Surrogate-model predictions

## monoclinic HfO2, F on O's site next to interstitial Be
ML-estimated HSE06 results
remark: shallow levels aren't counted
depth of the -1/-3 level below the CBM: 0.08 eV